Estimated by a model fitted to DFT

At the ML-predicted r²SCAN+rVV10 level, L12 CuAu3 (100)/hexagonal InGaO3 (11-20) (remark: this method failed a lab check: work of separation) shows an interface separation energy of 1.47 J/m².

According to ML-predicted r²SCAN+rVV10, Pm-3m TaIr3(100) on Fm-3m PaN(100) has an interface separation energy of 4.48 J/m².

At the ML-predicted r²SCAN+rVV10 level, tetragonal Zr2Si (001)/cubic BaNbO3 (100) shows an interface separation energy of 2.97 J/m².

According to ML-predicted r²SCAN+rVV10, wurtz-stannite Cu2MgSiS4 (010)/enargite Cu3AsS4 (010) has an interface separation energy of 0.85 J/m².

According to ML-predicted r²SCAN+rVV10, Pt3Sn (111) bonded to Zr-terminated Zr2SnC (0001) (remark: this method has passed no lab check, and failed one on pairs that react) has a work of interfacial separation per unit area of 4.61 J/m².

At the ML-predicted r²SCAN+rVV10 level, Fd-3m LuRh2(100) on I4/mmm Y2BiO2(101) shows an interface separation energy of 2.44 J/m².

According to ML-predicted r²SCAN+rVV10, hexagonal Zn (10-10)/rock-salt NdTe (100) has an interface separation energy of 1.17 J/m².

According to ML-predicted r²SCAN+rVV10, Pnma CaSnO3(001) on R-3m NaYS2(10-14) has an interface separation energy of 0.95 J/m².

According to ML-predicted r²SCAN+rVV10, cubic KMgF3 (100)/orthorhombic Rb2Se3 (010) has an interface separation energy of 0.51 J/m².

According to ML-predicted r²SCAN+rVV10, B27-TiB (101)/δ-NbN (100) has an interface separation energy of 3.41 J/m².

According to ML-predicted r²SCAN+rVV10, rhombohedral Bi2Te2S (0001)/tetragonal La2O2Te (102) has an interface separation energy of 0.4 J/m².

At the ML-predicted r²SCAN+rVV10 level, hexagonal Hf (10-10)/γ-AgI (100) (remark: this method failed a lab check: work of separation) shows an interface separation energy of 1.89 J/m².

According to ML-predicted r²SCAN+rVV10, Pm-3m NbIr3(110) on Fm-3m Cu(110) has an interface separation energy of 4.16 J/m².

At the ML-predicted r²SCAN+rVV10 level, tetragonal VNi3 (112)/SiO2 (101) (P4_12_12) (remark: this method failed a lab check: work of separation) shows an interface separation energy of 2.72 J/m².

According to ML-predicted r²SCAN+rVV10, trigonal Ni2In3 (01-11)/L12 CuAu3 (110) has an interface separation energy of 2.33 J/m².

According to ML-predicted r²SCAN+rVV10, tetragonal AgInSe2 (103)/rhombohedral MgPSe3 (0001) has an interface separation energy of 0.17 J/m².

According to ML-predicted r²SCAN+rVV10, rhombohedral BaSiF6 (11-20)/cubic CaO (100) has an interface separation energy of 0.51 J/m².

According to ML-predicted r²SCAN+rVV10, monoclinic Al2O3 (100)/orthorhombic KNbO3 (100) has an interface separation energy of 0.71 J/m².

According to ML-predicted r²SCAN+rVV10, K(110) on Ga2O3(11−20) (corundum structure) (remark: this method failed a lab check: a work of adhesion's change between two substrates) has a work of interfacial separation per unit area of 1.1 J/m².

At the ML-predicted r²SCAN+rVV10 level, cubic TaC (100)/tetragonal BaS3 (001) (remark: this method failed a lab check: work of separation) shows an interface separation energy of 0.85 J/m².

According to ML-predicted r²SCAN+rVV10, monoclinic ZrTe3 (001)/perovskite GdScO3 (001) (remark: this method failed a lab check: work of separation) has an interface separation energy of 0.6 J/m².

At the ML-predicted r²SCAN+rVV10 level, Pnma Ir2Si(001) on I-42d CuInS2(101) (remark: this method failed a lab check: work of separation) shows an interface separation energy of 1.86 J/m².

According to ML-predicted r²SCAN+rVV10, P63/mmc Tb(0001) on R-3m RbLaS2(0001) (remark: this method failed a lab check: work of separation) has an interface separation energy of 0.01 J/m².

At the ML-predicted r²SCAN+rVV10 level, rhombohedral CuRhO2 (10-11)/orthorhombic SrN6 (001) shows an interface separation energy of 1.09 J/m².